Machine-learning estimates for possibly hypothetical materials (not calculations):

BaGeSi₃O₉ in P6̄c2, calcium-on-barium substitution (Ca(Ba)), in the growth environment that most promotes this defect by ML-r2SCAN with HSE06 band edges (remark: further charges may be stable) => formation energy with Fermi level in mid gap 0.56 eV
Mg₄In₂N in I4₁/amd by ML-r2SCAN => predicted band gap 0.00 eV
(101̄1) Mo₃B₂S₉ surface in P6̄2m by ML-r2SCAN => ionization potential 5.48 eV
(112̄0) AuMnO₂ surface in P6₃/mmc by ML-r2SCAN => surface energy 1.03 J/m²
amorphous Ni₀.₇Mg₀.₃ by ML-r2SCAN (remark: a learned potential made the glass) => formation energy -0.04 eV/atom
P63/mmc Cr2AlC(0001) on I41/amd TiO2(112) by ML-r2SCAN+rVV10 with HSE06 band edges (remark: this method failed a lab check) => electron barrier 0.26 eV
Gd2InSc in P63/mmc, In and Gd on each other's sites, charge: 0 by ML-r2SCAN => energy to exchange two nearby atoms 1.66 eV
monolayer PdSe2 on Cr(110) by ML-r2SCAN+rVV10 with HSE06 band edges (remark: this method failed a lab check) => electron barrier 1.14 eV
Ca₂GaTaO₆ in Pccm, calcium vacancy migration, ion charge: 2, path: the easiest by ML-r2SCAN on a learned potential's paths => migration barrier 2.83 eV
amorphous Si₀.₈₂P₀.₁₁La₀.₀₇OxNy (N/(N+O) = 0.33) by ML-r2SCAN with HSE06's shift (remark: a learned potential made the glass; this method failed a lab check) => predicted Tauc gap 5.34 eV
(201̄) Cs₆Au₅Br surface in C2/m by ML-r2SCAN => surface energy 0.16 J/m²
amorphous Sn75Si12W7Ga6 oxide by ML-r2SCAN+rVV10 (remark: a learned potential made the glass) => Young's modulus 109 GPa
Sr₅Sb₂O₂ in P6₃/mmc by ML-r2SCAN+rVV10 => shear modulus 29.1 GPa
β-Al1.25La0.5Lu0.25O3/β-Al1.5In0.5O3 on β-Al1.25Ga0.75O3(001) by an ML model of a dielectric-dependent hybrid + spin-orbit coupling (remark: this method failed a lab check) => electron barrier from the first layer into the second -0.86 eV
IrGa in Pnma by ML-r2SCAN => mean linear thermal expansion at 300 K 9.4 ppm/K
CsSbSe2 in R-3m by ML-r2SCAN => electronic permittivity by r2SCAN 9.1
Sc₅In₂Ga₃As₅P₅ in P1̄ by ML-r2SCAN => bulk modulus 80 GPa
Ba₇Mn₂W₂N₁₀ in P1̄, for T = 300 K by ML-r2SCAN => isotopically pure lattice thermal conductivity 1.49 W/(m K)
amorphous Nb80Cu20 oxynitride with 29% N by ML-r2SCAN+rVV10 (remark: a learned potential made the glass) => Young's modulus 102 GPa
diphosphorus pentoxide in Pmmn, hydrogen interstitial defect (Hᵢ) by ML-HSE06 (remark: further charges may be stable) => transition level above valence band (+1/0) 4.58 eV
(111̄) Sr₂AgBiO₆ surface in P2₁/c, from the bulk band edges by ML-r2SCAN => ionization potential 5.76 eV
Cu₂MgMnO₄ in P2/m by ML-r2SCAN+U => predicted band gap 0.71 eV
magnesium selenide in P6₃mc, cobalt-on-magnesium substitution (Co(Mg)) by ML-HSE06 (remark: further charges may be stable) => transition level above valence band (+1/0) 0.18 eV
(102̄) Ge₃TiO₈ surface in P1̄, from the bulk band edges by ML-HSE06 => ionization potential 9.03 eV